Predictions of a model fitted to DFT for known or invented materials (not simulated directly).

Calculations on a dilute Cu dopant in fcc platinum with ML-r2SCAN yield an E_sol relative to the pure solute element of -0.45 eV.

Calculations on a dilute Sr solute in Zr (Fm-3m) with ML-r2SCAN yield an E_sol relative to the pure solute element of 1.84 eV.